According to ML-r2SCAN, monoclinic Ho$_2$W$_2$C$_3$ (space group C2/m) has an energy of formation of -0.47 eV/atom.
At the ML-r2SCAN level, trigonal KBiMo$_2$O$_8$ (space group P31m) shows an energy of formation of -2.01 eV/atom.